Task: estimate the ML-r2SCAN meta-GGA result for the (213) surface of Cs4(OGeN)Cl3 [I4mm].
Answer: surface energy 0.2 J/m2

Task: estimate the ML-r²SCAN+U result for a (-212)-oriented K2Cu3Ge4SiO14 surface [P-1].
Answer: surface energy 0.7 J/m2

Task: estimate the ML-r²SCAN+rVV10 result for a (011)-oriented KLiTe surface [Pnma].
Answer: surface energy 0.4 J/m2

Task: estimate the ML-r2SCAN meta-GGA result for a (100)-oriented Na2BaW2O8 surface [P21/c].
Answer: surface energy 0.3 J/m2

Q: What does ML-r2SCAN meta-GGA give for a (010)-oriented Ru3Al2Sn4 surface [Immm]?
A: The surface energy is 1.2 J/m2.

Task: estimate the ML-r²SCAN+rVV10 result for a (021)-oriented Lu3Cr2Ga4Ge2Mo2 surface [Cmmm].
Answer: surface energy 1.8 J/m2

Task: estimate the ML-r²SCAN+rVV10 result for a (100)-oriented KAl2GeAs surface [P21/c].
Answer: surface energy 0.4 J/m2

Task: estimate the ML-r2SCAN meta-GGA result for the (10-11) surface of Sr6IrBi2 [P-62m].
Answer: surface energy 0.5 J/m2

Q: What does ML-r²SCAN+rVV10 give for a (221)-oriented Ac3AlS6 surface [Cmc21]?
A: The surface energy is 0.7 J/m2.

Task: estimate the ML-r²SCAN+rVV10 result for a (011)-oriented Li3B3TiTe4Se4 surface [P2].
Answer: surface energy 0.4 J/m2

Q: What does ML-r2SCAN meta-GGA give for the (201) surface of LiAl3Os4 [P4/mmm]?
A: The surface energy is 2.4 J/m2.

Q: What does ML-r2SCAN meta-GGA give for the (111) surface of ErAl3 [Pm-3m]?
A: The surface energy is 1.3 J/m2.

Task: estimate the ML-r2SCAN meta-GGA result for a (114)-oriented Mg2Ga4NiP2Ru11 surface [I4mm].
Answer: surface energy 1.9 J/m2

Q: What does ML-r²SCAN+rVV10 give for a (0001)-oriented Al2MgTe4 surface [P-3m1]?
A: The surface energy is 0.1 J/m2.

Task: estimate the ML-r2SCAN meta-GGA result for a (102)-oriented Ho2O surface [Pnma].
Answer: surface energy 1.1 J/m2

Q: What does ML-r2SCAN meta-GGA give for a (40-1)-oriented Ba2LaAg5Se6 surface [C2/m]?
A: The surface energy is 0.4 J/m2.